## amorphous Si69La25Al6 oxide
an ML model of a learned potential results
density ρ: 3.33 g cm⁻³